Predictions of a model fitted to DFT:

Formula & Method & Interfacial energy γ [J m⁻²] \\
\hline
LaZn$_{5}$/gallium antimonide (001) Schottky contact & ML-r²SCAN & 0.14 \\
Zr$_{3}$Ir/gallium arsenide (001) Schottky contact & ML-r²SCAN & -0.45 \\
TaN on GaN(0001) & ML-r²SCAN & -1.02 \\
VRh/aluminum arsenide (110) Schottky contact & ML-r²SCAN & 0.52 \\
YPb$_{3}$/aluminum nitride (000$\bar{1}$) Schottky contact & ML-r²SCAN & 1.24 \\
Zr$_{2}$Ag/c-BN (001) Schottky contact & ML-r²SCAN & 2.38 \\
VPt/SiGe (110) Schottky contact & ML-r²SCAN & 0.35 \\
chromium/α-Ga$_{2}$O$_{3}$ (11$\bar{2}$0) Schottky contact & ML-r²SCAN & -0.54 \\
Er5Si3 on diamond(111) & ML-r²SCAN & 2.96 \\
TaPd$_{2}$/AlGaAs$_{2}$ (110) Schottky contact & ML-r²SCAN & 0.68 \\
Ti$_{2}$AlC/AlGaN$_{2}$ (0001) Schottky contact & ML-r²SCAN & -1.95 \\
HfSn on InAlAs2(110) & ML-r²SCAN & 0.36 \\